Estimates for ideal, clean interfaces

ML-estimated r²SCAN+rVV10 predicts that Fe3O4(100) (Fd-3m) grown on SnF4(001) (I4/mmm) (remark: this method failed a lab check: work of separation) has a work per unit area to separate the interface into two free surfaces of 0.98 J/m2.

ML-estimated r²SCAN+rVV10 gives Ir4Si5(001) (P2_1/m) grown on Mg(10-10) (P6_3/mmc) a work per unit area to separate the interface into two free surfaces of 2.33 J/m2.

ML-estimated r²SCAN+rVV10 gives Pt(110) (Fm-3m) grown on AlInN2(010) (Pmc2_1) [wurtzite (10-10)] (remark: this method failed a lab check: work of separation) a work per unit area to separate the interface into two free surfaces of 2.78 J/m2.

ML-estimated r²SCAN+rVV10 gives Pt3Ge2(101) (Pnma) grown on CaI2(0001) (P-3m1) (remark: this method failed a lab check: work of separation) a work per unit area to separate the interface into two free surfaces of 0.33 J/m2.

ML-estimated r²SCAN+rVV10 gives MoGe2(100) (Pnma) grown on ThO2(111) (Fm-3m) (remark: this method failed a lab check: work of separation) a work per unit area to separate the interface into two free surfaces of 0.69 J/m2.

ML-estimated r²SCAN+rVV10 gives Be(0001) (P6_3/mmc) grown on Nd2O3(0001) (P-3m1) (remark: this method failed a lab check: work of separation) a work per unit area to separate the interface into two free surfaces of 1.41 J/m2.

ML-estimated r²SCAN+rVV10 gives Nb3Si2(110) (P4/mbm) grown on PtGe2(010) (Pnnm) a work per unit area to separate the interface into two free surfaces of 3.42 J/m2.

ML-estimated r²SCAN+rVV10 gives ZrTe(10-10) (P-6m2) grown on La2Si2O7(011) (P2_1/c) (remark: this method failed a lab check: work of separation) a work per unit area to separate the interface into two free surfaces of 0.34 J/m2.

ML-estimated r²SCAN+rVV10 predicts that TaO2(100) (P4_2/mnm) grown on MgCN2(01-12) (R-3m) (remark: this method failed a lab check: work of separation) has a work per unit area to separate the interface into two free surfaces of 1.09 J/m2.

ML-estimated r²SCAN+rVV10 predicts that P4/mmm TiAl(001) on P4/mmm BaNb4O6(001) has a work per unit area to separate the interface into two free surfaces of 2.83 J/m2.

ML-estimated r²SCAN+rVV10 gives PdF4(110) (Fdd2) grown on ScCl3(0001) (R-3) a work per unit area to separate the interface into two free surfaces of 0.27 J/m2.

ML-estimated r²SCAN+rVV10 gives P63/m Sr3GaN3(0001) on I41/a CaWO4(112) a work per unit area to separate the interface into two free surfaces of 0.85 J/m2.

ML-estimated r²SCAN+rVV10 gives Ba3MgNb2O9(11-20) (P-3m1) grown on InP(110) (F-43m) a work per unit area to separate the interface into two free surfaces of 0.89 J/m2.

ML-estimated r²SCAN+rVV10 predicts that ZrO2(110) (P2_1/c) grown on MgPdF6(11-20) (R-3) has a work per unit area to separate the interface into two free surfaces of 1.31 J/m2.

ML-estimated r²SCAN+rVV10 gives KI(100) (Fm-3m) grown on Sr4As2O(001) (I4/mmm) a work per unit area to separate the interface into two free surfaces of 0.57 J/m2.

ML-estimated r²SCAN+rVV10 gives the RuSi(110)/Ca(001) interface (remark: this method has passed no lab check, and failed one on pairs that react) a reversible work per unit area to separate the interface into two free surfaces of 2.07 J/m2.